Predictions of a model fitted to DFT for real and hypothetical materials (not simulated directly):

Task: estimate the ML-r2SCAN+rVV10 with HSE06 band edges result for cubic K(100) deposited on rhombohedral NaRhO2(0001) (remark: this method failed a lab check).
Answer: electron barrier height 1.10 eV

Q: What does ML-r2SCAN+rVV10 with HSE06 band edges give for cubic Co(100) deposited on orthorhombic CdP2(100) (remark: this method failed a lab check)?
A: The electron barrier height is 1.01 eV.